Rough figures, taken from calculations and perturbed at random

Crystal  Space group  System  Functional  Remark  Result
GaN  -  complex formed by gallium-site scandium and nitrogen-site fluorine  approximate HSE06 hybrid DFT  -  transition level (2+/0) above Ev 2.36 eV
monoclinic Ga2O3  -  complex formed by oxygen-site nitrogen and gallium-site germanium  approximate HSE06 hybrid DFT  Ge_Ga–N_O(+5) is lower with its parts further apart; Ge_Ga–N_O(+5) may not be converged; the host may rearrange around Ge_Ga–N_O(+3)  transition level (5+/3+) above Ev 0.73 eV
tetragonal ZrSiO4  I4_1/amd, tetragonal  complex formed by an interstitial hydrogen atom and zirconium-site yttrium  approximate HSE06 hybrid DFT  -  transition level (0/2-) above Ev 4.79 eV
monoclinic ZrO2  P2_1/c, monoclinic  complex formed by zirconium-site titanium and zirconium-site lanthanum  approximate HSE06 hybrid DFT  -  acceptor ionization energy (0/-) 1.14 eV
zircon-type HfSiO4  -  complex formed by an interstitial hydrogen atom and silicon-site phosphorus  approximate HSE06 hybrid DFT  -  transition level (0/2-) above Ev 6.24 eV
cubic Sc2O3  -  complex formed by an interstitial hydrogen atom and oxygen-site fluorine  approximate HSE06 hybrid DFT  -  double acceptor level (-/2-) above Ev 5.59 eV
monoclinic ordered Hf0.5Zr0.5O2  Pc, monoclinic  complex formed by hafnium-site strontium and hafnium-site scandium, ordered mixed crystal  approximate HSE06 hybrid DFT  -  transition level (-/3-) above Ev 1.28 eV
4H-SiC  P6_3mc, hexagonal  complex formed by carbon-site sulfur and carbon-site phosphorus  approximate HSE06 hybrid DFT  at or just beyond a band edge in HSE06  acceptor ionization energy (0/-) 3.48 eV